Neural-network predictions (not calculations):

Crystal & Symmetry & Theory & Maximum plasma frequency [eV] \\
\hline
Ca-Zr-Pd compound Ca4ZrPd5 & P4/mmm & ML-r2SCAN & 4.11 \\
Sr-Mg-Sn-Au compound SrMg5Sn3Au8 & Cmmm & ML-r2SCAN & 5.68 \\
Y24In4Te10C3Se5 & Cm & ML-r²SCAN+rVV10 & 2.27 \\
La9Ga10Co13 & P-421m & ML-r2SCAN & 1.60 \\